Surrogate-model predictions

Cmcm ZrSi2(010) on Fd-3m LaRu2(100)
functional: ML-r²SCAN+rVV10
W_sep: 4.86 J/m²

TaIr3 (100) on PaN (100)
functional: ML-r²SCAN+rVV10
W_sep: 4.48 J/m²

TaNi3 (100) on Pb (100)
functional: ML-r²SCAN+rVV10
W_sep: 2.3 J/m²

P42/mnm IrO2(101) on Fd-3m YIr2(111)
functional: ML-r²SCAN+rVV10
W_sep: 4.59 J/m²